* GaSnMoO6 in P42nm: ML-r2SCAN+U shifted to the HSE06 gap onset of direct absorption at 10 per μm 3.35 eV
* Cl₂Ga₂O₁₀V₄Zr in I-42m, tetragonal: ML-r2SCAN+U shifted to the HSE06 gap onset of direct absorption at 10 per μm 3.46 eV
* AsBr₁₂CsNpPb₂Rb in C2, monoclinic: ML-r2SCAN+rVV10 shifted to the HSE06 gap onset of direct absorption at 10 per μm 2.63 eV
* NbO₈PtS₂ in C2/m, monoclinic: ML-r2SCAN shifted to the HSE06 gap onset of direct absorption at 10 per μm 2.96 eV
* CaF₉Li₃Zn₂ in P-3m1, trigonal: ML-r2SCAN shifted to the HSE06 gap onset of direct absorption at 10 per μm 9.21 eV
* ordered In₂.₅Al₀.₅Cl₄ in F-43m, cubic: ML-r2SCAN+rVV10 shifted to the HSE06 gap onset of direct absorption at 10 per μm 3.84 eV
* Cs₂FH₃Mg in Amm2, orthorhombic: ML-r2SCAN+rVV10 shifted to the HSE06 gap onset of direct absorption at 10 per μm 4.87 eV
* KLi₄S₅Sb in C2/m, monoclinic: ML-r2SCAN shifted to the HSE06 gap onset of direct absorption at 10 per μm 3.22 eV